ML estimates for materials that may not exist (not calculations).

ML-r2SCAN+rVV10 run on B6H8Cl2Br4S2 in I-42m finished: estimated band gap = 4.70 eV
ML-r2SCAN+rVV10 run on C14H10N4O6Mo in P-1 finished: estimated band gap = 2.35 eV
ML-r2SCAN run on Cu4Au3 in Immm finished: estimated band gap = 0.00 eV
ML-r2SCAN run on VCrIrGe in F-43m finished: estimated band gap = 0.00 eV
ML-r2SCAN run on MnW7Se16 in P-6m2 finished: estimated band gap = 0.00 eV
ML-r2SCAN run on Ti6Zn5N in Immm finished: estimated band gap = 0.00 eV
ML-r2SCAN+U run on V5W3O20 in P1 finished: estimated band gap = 0.77 eV
ML-r2SCAN run on Li2LaReP4 in P21 finished: estimated band gap = 0.45 eV
ML-r2SCAN+rVV10 run on KBaGd2ONI4 in C2/m finished: estimated band gap = 2.17 eV
ML-r2SCAN run on CuTc4 in C2/m finished: estimated band gap = 0.00 eV
ML-r2SCAN run on Sc2TaCa5B2 in I-42m finished: estimated band gap = 0.00 eV
ML-PBEsol run on UAu2Si2 in P4/nmm finished: estimated band gap = 0.00 eV